Estimates, from a fitted model

Columns: ML-estimated formation enthalpy [eV per atom]; ML-estimated hardness [HV]
NH4YSe2O8 (space group P321) | -1.34, 229
Mo1.1Pt0.9 | -0.29, 719
LiH2SeIO3 | -1.09, 131
CdNa6O4 | -1.47, 248
Zr4Tb4SeO16 | -3.55, 948
Al0.8Co5.72P0.6W0.88 | -0.25, 926
Ga2SeO4 | -1.69, 583
Fe23C6 | 0.05, 977
PdRb3O3 | -1.25, 200
Er2Mg | -0.09, 111
Y4NiEr (space group I4/mmm) | -0.22, 180
Cs2HfSmCl6 | -2.19, 171
Mg3Er5 | -0.10, 130
FeBi2S4 | -0.42, 142
CaBr1.8I0.2 (space group Pbcn) | -2.29, 61
NbSm3O7 | -3.59, 813
SrSiF6 | -3.81, 260
Gd0.95Pr0.05S1.007O0.015 | -2.31, 434
Mn0.215Sc0.7239In0.0381O | -3.30, 1003
MgSb | -0.37, 193
BiSe0.16S0.84I | -0.39, 77
Ir0.86Co0.14O2 | -0.89, 1495
Fe6Sn6Pb | -0.04, 482
KH2O3N | -0.89, 72
AlNa3Br6 | -1.72, 72
AlH2 (space group Fm-3m) | 0.02, 290
Zn2BaGe2O7 (space group Cmc2_1) | -2.20, 531
Te5P3 | 0.04, 178
Pt5NiHf2 | -1.02, 508
Y2EuO4 (space group Pnma) | -3.76, 819
AsPd | -0.40, 340
Ti0.9Nb0.1O0.0018 (space group Cmcm) | -0.03, 324